Neural-network predictions for known or invented materials (not simulated directly):

HgAl4As4Se [#160], at 300 K / ML-r2SCAN+rVV10 / phononic part of the thermal conductivity 5.8 W/mK
SrYAgSe2S [#63], at 300 K / ML-DFT (r2SCAN) / phononic part of the thermal conductivity 1.67 W/mK
Ba9La3Sc2InTe18 [#194], at 300 K / ML-r2SCAN+rVV10 / phononic part of the thermal conductivity 0.82 W/mK
La3Ag15S8O4 [#63], at 300 K / ML-DFT (r2SCAN) / phononic part of the thermal conductivity 0.57 W/mK
CdSF [#64], at 300 K / ML-DFT (r2SCAN) / phononic part of the thermal conductivity 2.31 W/mK
Sr2Hf7O16 [#148], at 300 K / ML-DFT (r2SCAN) / phononic part of the thermal conductivity 5.9 W/mK
MnPtSnO6 [#163], at 300 K / ML-r2SCAN+U / phononic part of the thermal conductivity 17.9 W/mK
MnTi2SbO8 [#64], at 300 K / ML-r2SCAN+U / phononic part of the thermal conductivity 12.6 W/mK
VN2O7 [#43], at 300 K / ML-r2SCAN+U / phononic part of the thermal conductivity 1.27 W/mK
BiTaO4 [#15], at 300 K / ML-DFT (r2SCAN) / phononic part of the thermal conductivity 2.39 W/mK
Ca3(BO3)As [P63/mmc], at 300 K / ML-DFT (r2SCAN) / phononic part of the thermal conductivity 3.19 W/mK
CuCoSiS4 [Imma], at 300 K / ML-r2SCAN+rVV10 / phononic part of the thermal conductivity 17.4 W/mK
AlFePS2 [#58], at 300 K / ML-DFT (r2SCAN) / phononic part of the thermal conductivity 28.1 W/mK
CaAgCoF6 [P42nm], at 300 K / ML-r2SCAN+U / phononic part of the thermal conductivity 1.40 W/mK
Yb2P2O7 [#12], at 300 K / ML-r2SCAN+U / phononic part of the thermal conductivity 2.50 W/mK
hexagonal K2MnF6, at 300 K / ML-r2SCAN+U / phononic part of the thermal conductivity 0.91 W/mK
InGaO3 [Pnma], at 300 K / ML-DFT (r2SCAN) / phononic part of the thermal conductivity 5.4 W/mK
SrZnCdSbAs [#1], at 300 K / ML-r2SCAN+rVV10 / phononic part of the thermal conductivity 1.21 W/mK
ZnZrNi2Sb2 [#122], at 300 K / ML-DFT (r2SCAN) / phononic part of the thermal conductivity 7.3 W/mK
KCd2GaTe4 [#121], at 300 K / ML-r2SCAN+rVV10 / phononic part of the thermal conductivity 0.83 W/mK
BaKGa9Se15 [#161], at 300 K / ML-DFT (r2SCAN) / phononic part of the thermal conductivity 0.50 W/mK
BiCoSeO6 [#163], at 300 K / ML-r2SCAN+U / phononic part of the thermal conductivity 7.6 W/mK
Sr3Al2CrO9 [#1], at 300 K / ML-DFT (r2SCAN) / phononic part of the thermal conductivity 2.22 W/mK
Sc3AsS3 [Cm], at 300 K / ML-r2SCAN+rVV10 / phononic part of the thermal conductivity 6.6 W/mK